Estimated by a model fitted to DFT

We ran ML-hybrid DFT (HSE06) on a Mg_Al-Te_N pair in wurtzite aluminum nitride and found that its pair binding energy (positive = bound) for Mg_Al^0 + Te_N^+3 → (Mg_Al–Te_N)^+3 is 2.19 eV.
When a Si_Ga-v_N pair in wurtzite gallium nitride [No. 186] is calculated with ML-predicted hybrid DFT (HSE06), the pair binding energy (positive = bound) for neutral pair from neutral constituents is 0.3 eV.
We ran surrogate hybrid DFT (HSE06) on a C_O-C_i pair in beta-gallium oxide and found that its pair binding energy (positive = bound) for C_O^0 + C_i^+2 → (C_O–C_i)^+2 is 1.85 eV.
When a Ca_Hf-Te_O pair in ordered Hf0.5Zr0.5O2 [No. 7] (ordered arrangement of the alloy atoms) is calculated with estimated hybrid DFT (HSE06), the pair binding energy (positive = bound) for neutral pair from neutral constituents is 3.11 eV.
We ran ML-estimated hybrid DFT (HSE06) on a Cl_C-N_C pair in zinc-blende silicon carbide and found that its pair binding energy (positive = bound) for neutral pair from neutral constituents is 0.19 eV.
When a Cr_i-Cu_i pair in α-alumina [No. 167] is calculated with estimated hybrid DFT (HSE06), the pair binding energy (positive = bound) for neutral pair from neutral constituents is 1.74 eV.
When a Co_i-K_i pair in diamond-cubic germanium is calculated with ML-estimated hybrid DFT (HSE06), the pair binding energy (positive = bound) for Co_i^+1 + K_i^+1 → (Co_i–K_i)^+2 is -0.17 eV.
When a S_Si-Be_i pair in diamond cubic silicon is calculated with surrogate hybrid DFT (HSE06), the pair binding energy (positive = bound) for Fermi level at the conduction band minimum is 1.2 eV.
When a vacancy of Hf next to interstitial N in HfO2 [Pca21] is calculated with ML-predicted hybrid DFT (HSE06), the pair binding energy (positive = bound) for v_Hf^-1 + N_i^+2 → (v_Hf–N_i)^+1 is 4.53 eV.
We ran ML-estimated hybrid DFT (HSE06) on a Cl_O-P_Zn pair in wurtzite zinc oxide [No. 186] and found that its pair binding energy (positive = bound) for Fermi level at the valence band maximum is -1.72 eV.
When Ba on La's site next to interstitial Fe in hexagonal La2O3 [P-3m1] is calculated with estimated hybrid DFT (HSE06), the pair binding energy (positive = bound) for Ba_La^-1 + Fe_i^0 → (Ba_La–Fe_i)^-1 is 0.21 eV.
We ran ML-hybrid DFT (HSE06) on a La_Mg-Sc_Mg pair in magnesium oxide [No. 225] and found that its pair binding energy (positive = bound) for La_Mg^+1 + Sc_Mg^+1 → (La_Mg–Sc_Mg)^+2 is -0.42 eV.
We ran estimated hybrid DFT (HSE06) on C on O's site next to Y on Ce's site in ceria (CeO2) [Fm-3m] and found that its pair binding energy (positive = bound) for C_O^0 + Y_Ce^-1 → (C_O–Y_Ce)^-1 is 0.43 eV.
When a C_O-K_i pair in rutile tin dioxide [No. 136] is calculated with estimated hybrid DFT (HSE06), the pair binding energy (positive = bound) for Fermi level at the conduction band minimum is 0.5 eV.
We ran ML-predicted hybrid DFT (HSE06) on a Ca_Cd-Si_Cd pair in zinc-blende cadmium telluride [No. 216] and found that its pair binding energy (positive = bound) for Ca_Cd^0 + Si_Cd^0 → (Ca_Cd–Si_Cd)^0 is 0.21 eV.
When a Cr_C-Cr_C pair in cubic diamond (carbon) is calculated with ML-hybrid DFT (HSE06), the pair binding energy (positive = bound) for neutral pair from neutral constituents is 1.32 eV.
We ran ML-predicted hybrid DFT (HSE06) on a Sn_Si-Mn_i pair in β-silicon nitride and found that its pair binding energy (positive = bound) for neutral pair from neutral constituents is 0.59 eV.
We ran ML-hybrid DFT (HSE06) on a Ti_Zr-Zn_Zr pair in monoclinic zirconia [No. 14] and found that its pair binding energy (positive = bound) for Fermi level in the middle of the gap is 0.27 eV.
We ran ML-hybrid DFT (HSE06) on a Sc_Zn-Mn_i pair in zinc telluride [No. 216] and found that its pair binding energy (positive = bound) for Fermi level at the valence band maximum is -0.36 eV.
We ran ML-estimated hybrid DFT (HSE06) on a Hf_Ga-W_Ga pair in cubic gallium arsenide and found that its pair binding energy (positive = bound) for Hf_Ga^+1 + W_Ga^-1 → (Hf_Ga–W_Ga)^0 is 0.46 eV.
When As on In's site next to Ge on In's site in zinc-blende InP [F-43m] is calculated with estimated hybrid DFT (HSE06), the pair binding energy (positive = bound) for As_In^+1 + Ge_In^+1 → (As_In–Ge_In)^+2 is -0.22 eV.
We ran ML-predicted hybrid DFT (HSE06) on Si on B's site next to interstitial Co in h-BN [P63/mmc] and found that its pair binding energy (positive = bound) for Si_B^-1 + Co_i^+1 → (Si_B–Co_i)^0 is 2.19 eV.
We ran estimated hybrid DFT (HSE06) on a Ca_Ga-La_Ga pair in cubic gallium phosphide and found that its pair binding energy (positive = bound) for Ca_Ga^-1 + La_Ga^0 → (Ca_Ga–La_Ga)^-1 is -0.05 eV.